Estimated by a model fitted to DFT

formula  theory  remark  result
Ti3O(10-10) (P-31c) covered by Hf2Ge(112) (I4/mcm)  surrogate r2SCAN+rVV10  -  interface separation energy 3.71 J/m^2
MgAl2O4(100) (Fd-3m) covered by LaS(100) (Fm-3m)  surrogate r2SCAN+rVV10  this method failed a lab check: work of separation  interface separation energy 2.05 J/m^2
Lu2Si2O7(010) (C2/m) covered by Ag(100) (Fm-3m)  surrogate r2SCAN+rVV10  this method failed a lab check: work of separation  interface separation energy 0.86 J/m^2
Sn(100) (I4_1/amd) covered by MoO2(100) (P2_1/c)  surrogate r2SCAN+rVV10  -  interface separation energy 0.8 J/m^2
Pt6Si5(001) (P2_1/m) covered by Ti2N(210) (P4_2/mnm)  surrogate r2SCAN+rVV10  -  interface separation energy 4.03 J/m^2
InSb(110) (F-43m) covered by GdScO3(001) (Pnma)  surrogate r2SCAN+rVV10  -  interface separation energy 0.65 J/m^2
Sn(110) (I4_1/amd) covered by RuB2(100) (Pmmn)  surrogate r2SCAN+rVV10  -  interface separation energy 2.07 J/m^2
Ce(001) on Al2O3(11−20) (corundum structure)  surrogate r2SCAN+rVV10  this method failed a lab check: a work of adhesion's change between two substrates  work of interfacial separation per unit area 1.84 J/m^2
In(101) (I4/mmm) covered by Ti(10-11) (P6_3/mmc)  surrogate r2SCAN+rVV10  -  interface separation energy 2.84 J/m^2
Zr(0001) on top of Ta-terminated Ta2N(10−11)  surrogate r2SCAN+rVV10  this method has passed no lab check, and failed one on pairs that react  work of interfacial separation per unit area 4.48 J/m^2
Ni3Sn4(100) (C2/m) covered by YSi2(103) (I4_1/amd)  surrogate r2SCAN+rVV10  -  interface separation energy 2.41 J/m^2
HfB2(10-11) (P6/mmm) covered by Ti2O(0001) (P-3m1)  surrogate r2SCAN+rVV10  -  interface separation energy 4.56 J/m^2
MgPSe3(0001) (R-3) covered by AlN(0001)B (P6_3mc)  surrogate r2SCAN+rVV10  -  interface separation energy 0.68 J/m^2
Ag(111) on RuSi(110) (caesium chloride structure)  surrogate r2SCAN+rVV10  this method has passed no lab check, and failed one on pairs that react  work of interfacial separation per unit area 2.26 J/m^2
BaH2(100) (Pnma) covered by Ag(111) (Fm-3m)  surrogate r2SCAN+rVV10  this method failed a lab check: work of separation  interface separation energy 1.03 J/m^2
P63/mmc Co(10-10) on Cmcm InI(111)  surrogate r2SCAN+rVV10  this method failed a lab check: work of separation  interface separation energy 1.27 J/m^2
AgAlSe2(101) (I-42d) covered by Li2S(111) (Fm-3m)  surrogate r2SCAN+rVV10  -  interface separation energy 0.39 J/m^2
Mo5Ge3(101) (I4/mcm) covered by TiH2(101) (I4/mmm)  surrogate r2SCAN+rVV10  -  interface separation energy 2.92 J/m^2
CdZnTe2(100) (P-4m2) [zincblende (110)] covered by Cu2CdGeTe4(001) (I-42m)  surrogate r2SCAN+rVV10  -  interface separation energy 0.36 J/m^2
Fm-3m Au(111) on Pnnm Pd2B(101)  surrogate r2SCAN+rVV10  -  interface separation energy 2.58 J/m^2
Tm(0001) (P6_3/mmc) covered by Ta2Si(101) (I4/mcm)  surrogate r2SCAN+rVV10  -  interface separation energy 3.39 J/m^2
SiO2(001) (I-42d) covered by HoN(100) (Fm-3m)  surrogate r2SCAN+rVV10  -  interface separation energy 2.88 J/m^2
SiS2(110) (Ibam) covered by CuAlO2(10-10) (P6_3/mmc)  surrogate r2SCAN+rVV10  -  interface separation energy 0.29 J/m^2
SiS2(100) (Ibam) covered by Mg(0001) (P6_3/mmc)  surrogate r2SCAN+rVV10  this method failed a lab check: work of separation  interface separation energy 0.17 J/m^2
TiO2(101) (I4_1/amd) covered by Tc(0001) (P6_3/mmc)  surrogate r2SCAN+rVV10  this method failed a lab check: work of separation  interface separation energy 1.52 J/m^2
Fdd2 PdF4(010) on Pbcn AlTaO4(010)  surrogate r2SCAN+rVV10  -  interface separation energy 1.13 J/m^2
Pbcn CaNb2O6(100) on R-3m RbDyO2(0001)  surrogate r2SCAN+rVV10  -  interface separation energy 1.11 J/m^2
TiRe(100) (Pm-3m) covered by Ti8C5(01-12) (R-3m)  surrogate r2SCAN+rVV10  -  interface separation energy 6.44 J/m^2
KH(110) (Fm-3m) covered by MgI2(0001) (P-3m1)  surrogate r2SCAN+rVV10  -  interface separation energy 0.15 J/m^2
Ba2SnO4(001) (I4/mmm) covered by KHoS2(10-14) (R-3m)  surrogate r2SCAN+rVV10  -  interface separation energy 1.08 J/m^2
CaTiO3(010) (Pnma) covered by FePt(001) (P4/mmm)  surrogate r2SCAN+rVV10  this method failed a lab check: work of separation  interface separation energy 2.91 J/m^2
RbSmSe2(10-14) (R-3m) covered by Y6WO12(11-20) (R-3)  surrogate r2SCAN+rVV10  -  interface separation energy 0.86 J/m^2